# A fitted model's guesses for real and hypothetical materials (not first-principles results)

At the ML-hybrid DFT (HSE06) level, Mg3B2N4 (#174) shows an estimated electronic band gap of 2.84 eV.
According to ML-hybrid DFT (HSE06), Mg3N6Te2 (#12) has an estimated electronic band gap of 2.67 eV.